compound & symmetry & case & theory & remark & ionization energy [eV] \\
\hline
BeMoO4 & P2/c & (010) surface & ML-r2SCAN+rVV10 & - & 7.85 \\
LuVO$_4$ (110) & Pnc2 & - & ML-r2SCAN meta-GGA & - & 7.30 \\
Rb$_4$MgCdSe$_2$S$_2$O$_{12}$ (001) & P$\bar{1}$ & - & ML-r2SCAN+rVV10 & - & 5.20 \\
SeO$_2$ (010) & Pna2$_1$ & - & ML-r2SCAN meta-GGA & - & 8.10 \\
HfVO4 & P2/c & (102) surface & ML-r2SCAN meta-GGA & - & 5.37 \\
Ga$_4$AsP$_3$ (104) & I$\bar{4}$2m & - & ML-r2SCAN+rVV10 & - & 5.46 \\
LaHoI$_2$Cl$_4$ (0001) & R32 & - & ML-r2SCAN meta-GGA & 4f levels left out & 7.43 \\
Tl$_2$HgSe$_2$ (031) & Pbam & - & ML-r2SCAN+D4 & - & 4.60 \\